# Output of a DFT surrogate (not simulated directly)

Within ML-r2SCAN+rVV10 with HSE06 band edges, orthorhombic ScAlN2(010) [wurtzite (10-10)] contacted by fcc Rh(100) (remark: this method failed a lab check) is found to have an Ec − EF at the interface of 2.48 eV.
Within ML-hybrid DFT (HSE06), a Cl-for-S substitution in Ag2In2SeS3 in #5 (remark: further charges may be stable) is found to have a (+1/0) defect level above the top of the valence band of 1.37 eV.
A neutral Te vacancy defect in Te3(Nb2O7)2 in #2 (Te-rich conditions) was studied in ML-DFT (r2SCAN), where its formation energy E_f equals 0.32 eV.
Within ML-DFT (r2SCAN), the InAs(001)/ReO3 interface is found to have an interfacial energy of -0.37 J/m².
the tetragonal PtS(001)/rhombohedral AlF3(10-14) interface was studied in ML-r2SCAN+rVV10 (remark: this method failed a lab check), where its work of interfacial separation equals 0.45 J/m².
The (10-1) surface of TlInW2O8 in P21/m was studied in ML-DFT (r2SCAN), where its ionization energy equals 6.93 eV.
Bi2IrNiGa6 in Cmmm was studied in ML-DFT (r2SCAN), where its predicted E_gap equals 0.00 eV.
Within ML-r2SCAN+U, a neutral O vacancy defect in yttrium chromate(VI) in #21 (O-rich conditions) is found to have a formation energy E_f of 3.01 eV.
Mg2PdPt in P4/mmm was studied in ML-DFT (r2SCAN), where its unscreened plasma frequency equals 6.56 eV.
a layered LiNbO2(0001)/tetragonal Ba3SiO5(001) stack was studied in ML-r2SCAN+rVV10 with HSE06 band edges, where its band offset VBM(LiNbO2) − VBM(Ba3SiO5) equals 1.64 eV.
C4H4BrLiO5 in #14 was studied in ML-r2SCAN+rVV10, where its CBM effective mass equals 6.0 m₀.
Within ML-hybrid DFT (HSE06), NaTiO(PO4) in P21 is found to have an ε_inf of 3.28.
The Ge self-interstitial in Ge24N31H in #160 was studied in ML-r2SCAN with HSE06 band edges (remark: further charges may be stable), where its (0/-1) defect level above the top of the valence band equals 3.03 eV.
NaBaPS4 in #19 was studied in ML-r2SCAN+rVV10, where its effective mass of holes equals 1.43 m₀.
Within ML-DFT (r2SCAN), amorphous HfO2–Al2O3–Nb2O5 (87.6 mol% HfO2, 9.6 mol% Al2O3, 2.8 mol% Nb2O5) (remark: a learned potential made the glass) is found to have a static dielectric constant of 18.0.
Within ML-r2SCAN+rVV10, amorphous Sb29P6S65 (remark: a learned potential made the glass) is found to have a formation energy E_f of -0.18 eV atom⁻¹.
an orthorhombic Ca2Si(001)/rhombohedral B2O3(01-12) stack was studied in ML-r2SCAN+rVV10 with HSE06 band edges, where its band offset VBM(Ca2Si) − VBM(B2O3) equals 5.50 eV.
amorphous (MgO)0.618(Sc2O3)0.164(SrO)0.17(Y2O3)0.048 was studied in an ML model of a learned potential, where its mass per unit volume equals 3.72 g/cm³.
Within ML-DFT (r2SCAN), amorphous La9As58Se33 (at.%) (remark: a learned potential made the glass) is found to have a static dielectric constant of 16.3.
Nb7V8ReBr42Cl6 in #14 was studied in ML-r2SCAN+U+rVV10, where its effective mass of holes equals 14.7 m₀.
Within ML-DFT (r2SCAN), the Si(111)/Y2C interface, with segregated Pd is found to have an interfacial energy of -0.80 J/m².
Within an ML model of a dielectric-dependent hybrid+SOC, the PbTiO3/SrZrO3 heterojunction grown on K0.5Ag0.5NbO3(001) (remark: this method failed a lab check) is found to have a band offset CBM(SrZrO3) − CBM(PbTiO3) of 1.98 eV.
Within ML-hybrid DFT (HSE06), ZnMn2Cr3(RuO4)6 in #146 is found to have a shear modulus of 89 GPa.
KPrCu2B2S6 in #1 was studied in ML-hybrid DFT (HSE06), where its static dielectric constant equals 8.7.